Formula	Symmetry	Theory	Result
La2PK	Pmmn	ML-r²SCAN+rVV10	√⟨v_F²⟩ 2.86 ×10⁵ m/s
Nb2Ru3Ga	P-3m1	ML-DFT (r2SCAN)	ε2^inter(1.5 eV) 25.0